Estimated by a model fitted to DFT

crystal  method  work of separation W_sep [J m-2]
film of molybdenum diselenide (0001) [P63/mmc] on magnesium stannide (111) [Fm-3m]  ML-estimated r2SCAN+rVV10  0.47
film of molybdenum(110) [Im-3m] on iridium oxide (110) [P42/mnm]  ML-estimated r2SCAN+rVV10  4.37